# Approximate values from a learned model (not first-principles results)

ML-r2SCAN+rVV10 with HSE06 band edges run on MoS₂ (0001) [R3m]/MgS (100) [Fm3̄m] heterojunction, fit 2 finished: valence-band offset (MoS₂ minus MgS) = 0.31 eV
ML-r2SCAN+rVV10 with HSE06 band edges run on SrCN₂ (011̄2) [R3̄m]/InP (110) [F4̄3m] heterojunction finished: valence-band offset (SrCN₂ minus InP) = -1.51 eV
ML-r2SCAN+rVV10 with HSE06 band edges run on Na₂Te (111) [Fm3̄m]/HfS₂ (0001) [P3̄m1] heterojunction finished: valence-band offset (Na₂Te minus HfS₂) = 1.38 eV
ML-r2SCAN+rVV10 with HSE06 band edges run on BaWO₄ (001) [I4₁/a]/InP (100) [F4̄3m] heterojunction, fit 2 finished: valence-band offset (BaWO₄ minus InP) = -3.84 eV
ML-r2SCAN+rVV10 with HSE06 band edges run on NdOCl (001) [P4/nmm]/AlSb (110) [F4̄3m] heterojunction (remark: 4f levels left out) finished: valence-band offset (NdOCl minus AlSb) = -3.22 eV
ML-r2SCAN+rVV10 with HSE06 band edges run on Li₂S (110) [Fm3̄m]/Zn₃Mo₂O₉ (001) [P2₁/m] heterojunction finished: valence-band offset (Li₂S minus Zn₃Mo₂O₉) = 1.42 eV
ML-r2SCAN+rVV10 with HSE06 band edges run on Fd-3m C(110) on Pna21 CdP2(110), fit 3 finished: valence-band offset (C minus CdP₂) = -0.34 eV
ML-r2SCAN+rVV10 with HSE06 band edges run on Rb₂PbCl₆ (111) [Fm3̄m]/KI (100) [Fm3̄m] heterojunction finished: valence-band offset (Rb₂PbCl₆ minus KI) = -1.69 eV
ML-r2SCAN+rVV10 with HSE06 band edges run on K₂S₃ (110) [Cmc2₁]/SrS₂ (112) [I4/mcm] heterojunction finished: valence-band offset (K₂S₃ minus SrS₂) = -0.62 eV
ML-r2SCAN+rVV10 with HSE06 band edges run on RuSb₂ (010) [Pnnm]/BaSnO₃ (100) [Pm3̄m] heterojunction finished: valence-band offset (RuSb₂ minus BaSnO₃) = 2.16 eV
ML-r2SCAN+rVV10 with HSE06 band edges run on RhF₃ (101̄4) [R3̄c]/Ba₃As₂O₈ (0001) [R3̄m] heterojunction finished: valence-band offset (RhF₃ minus Ba₃As₂O₈) = 0.50 eV
ML-r2SCAN+rVV10 with HSE06 band edges run on GdInO₃ (101̄0) [P6₃cm]/Li₃As (101̄1) [P6₃/mmc] heterojunction (remark: 4f levels left out) finished: valence-band offset (GdInO₃ minus Li₃As) = -2.87 eV
ML-r2SCAN+rVV10 with HSE06 band edges run on Zr₂N₂S (0001) [P6₃/mmc]/RuP₂ (101) [Pnnm] heterojunction finished: valence-band offset (Zr₂N₂S minus RuP₂) = -0.78 eV
ML-r2SCAN+rVV10 with HSE06 band edges run on P-3m1 SrMg2N2(0001) on Fd-3m Si(100), fit 4 finished: valence-band offset (SrMg₂N₂ minus Si) = -0.93 eV
ML-r2SCAN+rVV10 with HSE06 band edges run on CdBr₂ (0001) [P6₃mc] [4H polytype]/Sb₂Te₃ (0001) [R3̄m] heterojunction finished: valence-band offset (CdBr₂ minus Sb₂Te₃) = -3.12 eV
ML-r2SCAN+rVV10 with HSE06 band edges run on AlSb (110) [F4̄3m]/YFeO₃ (100) [Pnma] heterojunction, fit 2 finished: valence-band offset (AlSb minus YFeO₃) = 2.60 eV
ML-r2SCAN+rVV10 with HSE06 band edges run on Pnma CaTiO3(010) on P-3m1 TiSe2(0001) finished: valence-band offset (CaTiO₃ minus TiSe₂) = -1.29 eV
ML-r2SCAN+rVV10 with HSE06 band edges run on Fm-3m CsF(110) on R3m GeTe(11-20) finished: valence-band offset (CsF minus GeTe) = -3.05 eV
ML-r2SCAN+rVV10 with HSE06 band edges run on GaSb (110) [F4̄3m]/CaMg₂As₂ (0001) [P3̄m1] heterojunction finished: valence-band offset (GaSb minus CaMg₂As₂) = 0.35 eV
ML-r2SCAN+rVV10 with HSE06 band edges run on SnO (001) [P4/nmm]/MgTe (112̄0) [P6₃mc] heterojunction finished: valence-band offset (SnO minus MgTe) = 1.11 eV
ML-r2SCAN+rVV10 with HSE06 band edges run on BiOBr (001) [P4/nmm]/BN (100) [F4̄3m] heterojunction finished: valence-band offset (BiOBr minus BN) = -1.38 eV
ML-r2SCAN+rVV10 with HSE06 band edges run on MgSiAs₂ (001) [I4̄2d]/RaF₂ (110) [Fm3̄m] heterojunction finished: valence-band offset (MgSiAs₂ minus RaF₂) = 4.13 eV
ML-r2SCAN+rVV10 with HSE06 band edges run on I41/a CaMoO4(001) on P63/mmc MoS2(0001) finished: valence-band offset (CaMoO₄ minus MoS₂) = -2.78 eV
ML-r2SCAN+rVV10 with HSE06 band edges run on AlGaN₂ (100) [Pmc2₁] [wurtzite (11-20)]/YOF (011̄2) [R3̄m] heterojunction, fit 2 finished: valence-band offset (AlGaN₂ minus YOF) = 1.68 eV
ML-r2SCAN+rVV10 with HSE06 band edges run on Ar (100) [Fm3̄m]/Lu₂O₃ (100) [Ia3̄] heterojunction finished: valence-band offset (Ar minus Lu₂O₃) = -5.00 eV
ML-r2SCAN+rVV10 with HSE06 band edges run on BaTiF₆ (011̄2) [R3̄m]/Pr₂O₂Te (103) [I4/mmm] heterojunction (remark: 4f levels left out) finished: valence-band offset (BaTiF₆ minus Pr₂O₂Te) = -5.90 eV
ML-r2SCAN+rVV10 with HSE06 band edges run on CdSe (101̄0) [P6₃mc]/MgTa₂O₆ (100) [P4₂/mnm] heterojunction finished: valence-band offset (CdSe minus MgTa₂O₆) = 2.50 eV
ML-r2SCAN+rVV10 with HSE06 band edges run on CsH (110) [Fm3̄m]/InTaO₄ (110) [P2/c] heterojunction finished: valence-band offset (CsH minus InTaO₄) = 2.36 eV
ML-r2SCAN+rVV10 with HSE06 band edges run on F-43m YNiSb(110) on Fd-3m Si(111) finished: valence-band offset (YNiSb minus Si) = 0.36 eV
ML-r2SCAN+rVV10 with HSE06 band edges run on InP (100) [F4̄3m]/SrV₂O₆ (001) [Pnma] heterojunction, fit 2 finished: valence-band offset (InP minus SrV₂O₆) = 3.23 eV
ML-r2SCAN+rVV10 with HSE06 band edges run on I4/mmm Na2HgO2(110) on Immm CsS(011) finished: valence-band offset (Na₂HgO₂ minus CsS) = -1.36 eV
ML-r2SCAN+rVV10 with HSE06 band edges run on KPrO₂ (0001) [R3̄m]/Ca₂PI (0001) [R3̄m] heterojunction (remark: 4f levels left out) finished: valence-band offset (KPrO₂ minus Ca₂PI) = 1.15 eV